1. LaSc3O6 (Ia-3, #206), V_{La} defect: ML-HSE06 (remark: further charges may be stable) (0/1+) level relative to the valence band maximum 1.17 eV
2. Sn3Te2F2 (Cmc21, #36): ML-r²SCAN elastic shear modulus 9.6 GPa
3. Sr2AgMoO6 (P21/c, #14): an ML model of an optimally tuned hybrid with spin-orbit coupling estimated band gap Eg 1.37 eV
4. amorphous Al0.8Ti0.2O1.6 on InGaAs2: ML-r²SCAN with hybrid band edges (remark: a learned potential made the glass; this method failed a lab check) ΔEc (Al0.8Ti0.2O1.6 minus InGaAs2) 2.48 eV
5. La2ScBiSe6 (P21/c, #14): ML-r²SCAN (remark: without LO-TO splitting) highest phonon wavenumber at q = 0 (without LO–TO splitting) 239 1/cm
6. glassy Hf-La-Ba-Si-O (cation ratio Hf:La:Ba:Si = 57:18:16:9): ML-r²SCAN (remark: a learned potential made the glass) εs 17.0
7. Gd2(WO4)3 (R-3c, #167), (0001) face, from the bulk band edges: ML-HSE06 ionization potential 9.59 eV
8. CaNi7Sb31Au22 (C2/m, #12): ML-r²SCAN elastic shear modulus 26.4 GPa
9. La4Tl3Cd2InSe12 (I-42m, #121): ML-r²SCAN+rVV10 estimated band gap Eg 0.49 eV
10. Ti8V9Zn4Fe (I41/amd, #141): ML-r²SCAN enthalpy of formation -0.08 eV atom⁻¹
11. InGaP (In content 75%)/AlP interface grown on GaAs(001): ML-HSE06 + spin-orbit coupling (remark: this method failed a lab check) valence band step from AlP to In0.75Ga0.25P 0.50 eV
12. C2H7S8PSr (P21/c): ML-r²SCAN+rVV10 bulk modulus B0 16.3 GPa